Surrogate-model predictions

At the ML-predicted HSE06 level, a vacancy on the O site paired with a Na atom at an interstitial site in polar orthorhombic HfO2 (remark: shallow levels aren't counted) shows a ε(0/-1) referenced to the valence band edge of 5.02 eV.